Machine-learning estimates, not calculations

Crystal; Symmetry; Case; Method; Binding energy (positive if they attract) (Fermi level at mid-gap) [eV]
diamond cubic Si; Fd-3m; interstitial Cl next to interstitial Ni; estimated hybrid DFT (HSE06); 0.27